Predictions of a model fitted to DFT for materials that may not exist (not calculations)

Within ML-r2SCAN+rVV10, the TlNH3F3 bilayer (remark: this method failed a lab check) is found to have a work of separation of 0.520 J m-2.

Within ML-r2SCAN+rVV10, the Ta3SI7 bilayer (remark: this method failed a lab check) is found to have a work of separation of 0.262 J m-2.

Within ML-r2SCAN+rVV10, 2L-IBr3 (SG 151) (remark: this method failed a lab check) is found to have a work of separation of 0.221 J m-2.

Within ML-r2SCAN+rVV10, the Nb3CrSe8 bilayer (remark: this method failed a lab check) is found to have a work of separation of 0.358 J m-2.